Neural-network predictions for real and hypothetical materials:

Crystal & Space group & Case & Functional & Remark & Result \\
\hline
Al(111) on In2O3(110) (bixbyite structure) & - & - & ML-r2SCAN+rVV10 with HSE06 band edges & - & barrier height Φ$_{Bn}$ -0.49 eV \\
amorphous B45Al26Ca24Na5 oxide & - & - & ML-r2SCAN+rVV10 & a learned potential made the glass & tensile modulus 65 GPa \\
FeP metallic glass (atomic ratio Fe:P = 90:10) & - & - & ML-r2SCAN & a learned potential made the glass & mass per unit volume 7.37 g/cm^3 \\
C$_{4}$H$_{9}$NaO$_{7}$ & No. 1 & Na monovacancy & ML-r2SCAN with HSE06 band edges & further charges may be stable & ε(-/0) − E$_{v}$ 2.03 eV \\
La$_{x}$Y$_{1-x}$ScO$_{3}$ (x = 0.5)/CsNbO$_{3}$ heterojunction on LaGaO$_{3}$(001) & - & - & an ML model of a dielectric-dependent hybrid with spin–orbit coupling & this method failed a lab check & conduction band step from La$_{0.5}$Y$_{0.5}$ScO$_{3}$ to CsNbO$_{3}$ -3.37 eV \\
I41/amd WB(001) on F-43m GaAs(110) & - & - & ML-r2SCAN+rVV10 with HSE06 band edges & this method failed a lab check & barrier height Φ$_{Bn}$ 0.42 eV \\
lanthanum in titanium at 700 K & - & - & ML-r2SCAN & - & grain boundary segregation free energy -0.43 eV \\
a-BiBSrO$_{x}$ (Bi:B:Sr = 52:44:4) & - & - & ML-r2SCAN & a learned potential made the glass & static relative permittivity 17.5 \\
Na(110)/V-terminated V$_{3}$Si(111) (A15 structure) stack & - & - & ML-r2SCAN+rVV10 & this method failed a lab check & reversible work per unit area to separate the interface into two free surfaces 1.28 J/m2 \\
Mo(110)/CeO$_{2}$(110) (fluorite structure) stack & - & - & ML-r2SCAN+rVV10 with HSE06 band edges & - & barrier height Φ$_{Bn}$ 0.57 eV \\
Be$_{2}$AsN$_{3}$(010) surface & No. 36 & - & ML-BEEF-vdW, on RPBE's structures & - & energy of adsorption E$_{ad}$ of chlorine at the BEEF-vdW level -0.25 eV \\
cubic SrF$_{2}$(110) on a tetragonal TeO$_{2}$(101) substrate & - & - & ML-r2SCAN+rVV10 with HSE06 band edges & - & valence band step from TeO$_{2}$ to SrF$_{2}$ -2.09 eV \\